ML estimates for materials that may not exist (not first-principles results):

When Mn on Sn's site in AgSnO(AsO4) [C2/c] is calculated with ML-r²SCAN with HSE06 band edges (remark: further charges may be stable), the ε(0/-1) − Ev is 1.3 eV.
We ran ML-r²SCAN with HSE06 band edges on Mg_{Al} in Gd2Hf4Ta2Al2Si2O23 [P21/c] (remark: further charges may be stable) and found that its ε(0/-1) − Ev is 1.2 eV.